Surrogate-model predictions for possibly hypothetical materials

compound & space group & functional & predicted SOC-corrected band gap [eV] \\
\hline
AsYZn2 & Cmcm & ML-r2SCAN meta-GGA & 0.00 \\